Calculated results with some random noise added

Within approximate DFT (r2SCAN), Co migration by the interstitial mechanism in YOF (R-3m) (rhombohedral, charge +1, unpaired electrons: 2) (remark: In r2SCAN the search met a form with two or more host atoms on other elements' sites, 1.6 eV under the path's top) is found to have a migration barrier in the (0 0 1) plane of 2.16 eV.
Diffusion of interstitial Zn in cubic In$_{2}$O$_{3}$ (indium oxide) (Ia$\bar{3}$) (bixbyite, q=+2) was studied in approximate DFT (r2SCAN), where its E$_{mig}$ for 3D diffusion equals 0.1 eV.
Diffusion of interstitial Sb in rhombohedral LiTaO$_{3}$ (lithium tantalum oxide) (R3c) (rhombohedral, q=+5) was studied in approximate DFT (r2SCAN), where its migration barrier in the (0 0 1) plane equals 4.27 eV.
Within approximate DFT (r2SCAN), diffusion of interstitial Fe in monoclinic Al$_{2}$O$_{3}$ (aluminum oxide) (C2/m) (θ-phase, q=+1, unpaired electrons: 3) is found to have a migration energy (E$_{m}$) parallel to [0 1 0] of 0.25 eV.
Within approximate DFT (r2SCAN), diffusion of the Ag$_{\mathrm{Ir}}$-V$_{\mathrm{Ir}}$ complex in cubic Ir (Fm$\bar{3}$m) (fcc) is found to have an E$_{mig}$ for 3D diffusion of 2.76 eV.
Diffusion of interstitial Cl in tetragonal TiO$_{2}$ (titanium oxide) (P4$_{2}$/mnm) (rutile, q=-1) was studied in approximate hybrid DFT (HSE06) (remark: r2SCAN's barrier changed by +0.42 eV from the smaller supercell to the larger, so it may not be converged in the cell's size; In r2SCAN another form that isn't compact lies up to 0.5 eV below the one that the barrier counts from), where its E$_{mig}$ for 3D diffusion equals 1.64 eV.
Within approximate hybrid DFT (HSE06), diffusion of interstitial Ar in hexagonal BN (P6$_{3}$/mmc) (hexagonal, q=0) is found to have a migration barrier in the (0 0 1) plane of 0.4 eV.
Diffusion of the Zn$_{\mathrm{Cd}}$-V$_{\mathrm{Cd}}$ complex in cubic CdTe (cadmium telluride) (F$\bar{4}$3m) (zinc-blende, q=-2) was studied in approximate DFT (r2SCAN), where its E$_{mig}$ for 3D diffusion equals 1.14 eV.
Diffusion of interstitial vanadium in cubic SiC (F$\bar{4}$3m) (3C, q=0, unpaired electrons: 5) was studied in approximate DFT (r2SCAN) (remark: In r2SCAN, at the highest saddle, a mostly filled level lies 0.13 eV above the host's conduction edge, so with that method's gap the defect may not hold this charge there; If the spin changes on the way, to 3 unpaired electrons, the barrier in r2SCAN could be as low as 2.88 eV; If the spin changes on the way, to 3 unpaired electrons, the barrier in HSE06 could be as low as 2.90 eV; If the spin changes on the way, to 1 unpaired electrons, the barrier in r2SCAN in the smaller cell could be as low as 3.09 eV), where its E$_{mig}$ for 3D diffusion equals 3.72 eV.
K migration by the interstitial mechanism in ZrSiO4 (I41/amd) (zircon-type, charge +1) was studied in approximate DFT (r2SCAN), where its migration energy (E$_{m}$) parallel to [0 0 1] equals 0.08 eV.
Diffusion of interstitial As in cubic Ge (Fd$\bar{3}$m) (diamond-cubic, q=0, unpaired electrons: 1) was studied in approximate hybrid DFT (HSE06), where its E$_{mig}$ for 3D diffusion equals 0.21 eV.
Al migration by the interstitial mechanism in YF3 (Pnma) (orthorhombic, charge +3) was studied in approximate DFT (r2SCAN), where its migration energy (E$_{m}$) parallel to [0 1 0] equals 1.77 eV.
Diffusion of interstitial Cl in tetragonal ordered In$_{0.5}$Ga$_{0.5}$As (P$\bar{4}$m2) (ordered zinc-blende, q=-1) was studied in approximate DFT (r2SCAN) (remark: The lowest form's or the saddle's largest moves, in the smaller cell and then in HSE06, add up to over 0.8 Å, so HSE06's value is less sure), where its migration barrier in the (0 0 1) plane equals 0.4 eV.
Within approximate DFT (r2SCAN), diffusion of the Cu$_{\mathrm{Co}}$-V$_{\mathrm{Co}}$ complex in cubic CoSi$_{2}$ (cobalt silicide) (Fm$\bar{3}$m) (fluorite-type) is found to have an E$_{mig}$ for 3D diffusion of 2.42 eV.
Within approximate DFT (r2SCAN), diffusion of the C$_{\mathrm{O}}$-V$_{\mathrm{O}}$ complex in monoclinic ZrO$_{2}$ (zirconium oxide) (P2$_{1}$/c) (monoclinic, q=0) is found to have a migration energy (E$_{m}$) parallel to [0 1 0] of 2.26 eV.
Within approximate DFT (r2SCAN), Co migration by the vacancy mechanism in TaN (P-6m2) (WC-type, on Ta's site, paired with a vacancy of Ta) is found to have a migration barrier in the (0 0 1) plane of 3.26 eV.
Diffusion of interstitial Fe in monoclinic Ga$_{2}$O$_{3}$ (gallium oxide) (C2/m) (β-phase, q=+3, unpaired electrons: 5) was studied in approximate DFT (r2SCAN), where its migration energy (E$_{m}$) parallel to [0 1 0] equals 0.8 eV.
Within approximate hybrid DFT (HSE06), diffusion of interstitial Ar in hexagonal GaN (gallium nitride) (P6$_{3}$mc) (wurtzite, q=0) is found to have a migration barrier in the (0 0 1) plane of 1.48 eV.
Within approximate DFT (r2SCAN), diffusion of interstitial Ga in cubic ZnSe (zinc selenide) (F$\bar{4}$3m) (zinc-blende, q=+3) is found to have an E$_{mig}$ for 3D diffusion of 1.93 eV.
Co migration by the interstitial mechanism in HfO2 (Pca21) (polar orthorhombic, charge +3) was studied in approximate DFT (r2SCAN) (remark: At the highest saddle the closed shell isn't the lowest electronic state; If the spin changes on the way, to 4 unpaired electrons, the barrier in r2SCAN could be as low as 2.86 eV; If the spin changes on the way, to 4 unpaired electrons, the barrier in HSE06 could be as low as 2.84 eV; If the spin changes on the way, to 2 unpaired electrons, the barrier in r2SCAN in the smaller cell could be as low as 3.11 eV), where its migration energy (E$_{m}$) parallel to [0 0 1] equals 3.65 eV.
Within approximate DFT (r2SCAN), Zn migration by the vacancy mechanism in Co (P63/mmc) (hcp, on Co's site, paired with a vacancy of Co) is found to have a migration barrier in the (0 0 1) plane of 0.99 eV.
Within approximate DFT (r2SCAN), diffusion of interstitial Ar in cubic Cu$_{2}$O (copper oxide) (Pn$\bar{3}$m) (cuprite, q=0) is found to have an E$_{mig}$ for 3D diffusion of 0.09 eV.
Diffusion of the S$_{\mathrm{O}}$-V$_{\mathrm{O}}$ complex in tetragonal SnO$_{2}$ (tin oxide) (P4$_{2}$/mnm) (rutile, q=+2) was studied in approximate hybrid DFT (HSE06), where its migration energy (E$_{m}$) parallel to [0 0 1] equals 1.99 eV.
Within approximate DFT (r2SCAN), Al migration by the interstitial mechanism in ZnTe (F-43m) (zinc-blende, charge +3) (remark: In r2SCAN a form with the displaced host atom further from the guest, or the host further rearranged, lies up to 0.5 eV below the lowest compact form) is found to have an E$_{mig}$ for 3D diffusion of 0.72 eV.
Within approximate hybrid DFT (HSE06), Sn migration by the interstitial mechanism in ZnO (P63mc) (wurtzite, charge +2) is found to have a migration barrier in the (0 0 1) plane of 1.4 eV.
Diffusion of the Cl$_{\mathrm{O}}$-V$_{\mathrm{O}}$ complex in tetragonal GeO$_{2}$ (P4$_{2}$/mnm) (rutile, q=+1) was studied in approximate hybrid DFT (HSE06), where its E$_{mig}$ for 3D diffusion equals 4.85 eV.
Diffusion of interstitial As in cubic ZnS (zinc sulfide) (F$\bar{4}$3m) (zinc-blende, q=+1) was studied in approximate DFT (r2SCAN), where its E$_{mig}$ for 3D diffusion equals 1.1 eV.
Within approximate DFT (r2SCAN), diffusion of interstitial F in cubic Pt (Fm$\bar{3}$m) (fcc) is found to have an E$_{mig}$ for 3D diffusion of 0.95 eV.
Within approximate DFT (r2SCAN), diffusion of interstitial Ru in hexagonal WSe$_{2}$ (tungsten selenide) (P6$_{3}$/mmc) (bulk 2H, q=0, unpaired electrons: 2) is found to have a migration barrier in the (0 0 1) plane of 0.65 eV.
Within approximate DFT (r2SCAN), diffusion of interstitial Be in cubic C (Fd$\bar{3}$m) (diamond-cubic, q=+2) is found to have an E$_{mig}$ for 3D diffusion of 1.75 eV.
Within approximate hybrid DFT (HSE06), Ta migration by the interstitial mechanism in AlAs (F-43m) (zinc-blende, charge +2, unpaired electrons: 3) (remark: If the spin changes on the way, to 1 unpaired electrons, the barrier in r2SCAN could be as low as 2.27 eV; If the spin changes on the way, to 1 unpaired electrons, the barrier in HSE06 could be as low as 2.34 eV) is found to have an E$_{mig}$ for 3D diffusion of 2.56 eV.
Within approximate DFT (r2SCAN), diffusion of the Ti$_{\mathrm{Ni}}$-V$_{\mathrm{Ni}}$ complex in cubic NiSi$_{2}$ (nickel silicide) (Fm$\bar{3}$m) (fluorite-type) (remark: In r2SCAN the search met a form with two or more host atoms on other elements' sites, 1.3 eV under the path's top; The r2SCAN search in 96 sites also met a path whose top is at only about 2.2 eV) is found to have an E$_{m}$ (along [1 0 1] and possibly other directions) of 3.05 eV.